crystal & space group & theory & electron density of states mass [m_e] \\
\hline
Na5GaSbAs & I4/mcm & ML-r2SCAN+rVV10 & 0.40 \\
Sr$_2$SnF$_6$ (strontium tin fluoride) & Pba2 & ML-r2SCAN & 1.48 \\
C18H14BrTe3O2 & P21 & ML-r2SCAN+rVV10 & 5.8 \\
Sr$_2$MnSbO$_6$ & I4/m & ML-r2SCAN+U & 1.58 \\
In$_2$S$_5$ (indium sulfide) & P2$_1$2$_1$2$_1$ & ML-r2SCAN+rVV10 & 0.47 \\
K2BaIrO4 & I-4m2 & ML-r2SCAN & 6.6 \\
Mg4TaN4 & P-1 & ML-r2SCAN & 0.80 \\
BaMgAsF & P4/nmm & ML-r2SCAN & 0.62 \\